Machine-learning estimates, not calculations

Compound	Theory	Remark	Work of separation [J/m²]
Ag (001) deposited on SiC (10−10) (4H type)	surrogate r2SCAN+rVV10	this method failed its lab check	2.12
Nb3S4 (10-10)/NdCd (110) junction	surrogate r2SCAN+rVV10	-	1.86
Fm-3m YB12(110) on Pm-3m YbHg(100)	surrogate r2SCAN+rVV10	-	3.19
P63/mcm Y5Si3(10-10) on P6/mmm NbB2(10-11)	surrogate r2SCAN+rVV10	-	3.21
Ni3S2 (10-11)/PdTe (10-10) junction	surrogate r2SCAN+rVV10	-	0.78
HfGe2 (001)/CuRhO2 (10-14) junction	surrogate r2SCAN+rVV10	this method failed a lab check: work of separation	2.74
TiGa3 (101)/Cu3Sn (100) junction	surrogate r2SCAN+rVV10	-	2.48
ThNi2 (10-11)/Er (10-11) junction	surrogate r2SCAN+rVV10	-	2.81
fcc Co (110)/Hf2Si (211) junction	surrogate r2SCAN+rVV10	-	3.96
PbBr2 (001)/ScNbO4 (010) junction	surrogate r2SCAN+rVV10	-	0.37
P63/mmc Ti2InN(10-10) on P-6m2 NbN(10-10)	surrogate r2SCAN+rVV10	-	2.2
LiO (11-20)/Sr3V2O8 (01-12) junction	surrogate r2SCAN+rVV10	-	1.21